1. orthorhombic Co$_{18}$Zn$_{15}$Nb$_3$Rb$_4$Cs$_2$ in Cmmm: ML-r²SCAN imaginary part of the interband dielectric function at 0.75 eV 24
2. cubic GeMnIrPt in F$\bar{4}$3m: ML-r²SCAN imaginary part of the interband dielectric function at 0.75 eV 32
3. cubic La$_4$MgSr in F$\bar{4}$3m: ML-r²SCAN imaginary part of the interband dielectric function at 0.75 eV 70
4. Rh2Fe6Ag in C2/m: ML-r²SCAN imaginary part of the interband dielectric function at 0.75 eV 46